compound, symmetry, method, bulk modulus K [GPa]
cubic PrY2, "Fd-3m, cubic", ML-DFT (r2SCAN), 35.9